AgHgSCl (Pmma), Ag migration by the interstitial mechanism, charge: 1, path: the easiest | ML-HSE06 on a learned potential's paths | migration barrier Em: 0.1 eV
rhombohedral Rb3In3RhO8 (R-3m), migration of the Rb vacancy, ion charge: 1, path: the easiest | ML-r²SCAN on a learned potential's paths | migration barrier Em: 0.6 eV
tetragonal Ag2MgGeS4 (I-42m), interstitial Ag (Ag_i) diffusion, ion charge: 1, path: the easiest | ML-r²SCAN on a learned potential's paths | migration barrier Em: 0.2 eV
tetragonal ZnIn2Te4 (I-4), interstitial Zn (Zn_i) diffusion, ion charge: 2, path: the easiest | ML-r²SCAN+rVV10 on a learned potential's paths | migration barrier Em: 0.9 eV
C24H22CuN4O8 (P-1), N migration by the vacancy mechanism, charge: 2, path: the easiest | ML-r²SCAN on a learned potential's paths | migration barrier Em: 1.3 eV
hexagonal Eu3Co(CN)3 (P63/m), migration of the Eu vacancy, ion charge: 2, path: the easiest | ML-r²SCAN on a learned potential's paths | migration barrier Em: 1.6 eV
trigonal AlGa3S6 (P-3m1), migration of the Al vacancy, ion charge: 3, path: the easiest | ML-r²SCAN+U on a learned potential's paths | migration barrier Em: 1.4 eV
cubic Hf3TiN4 (Pm-3m), migration of the N vacancy, path: the easiest | ML-r²SCAN on a learned potential's paths | migration barrier Em: 2.9 eV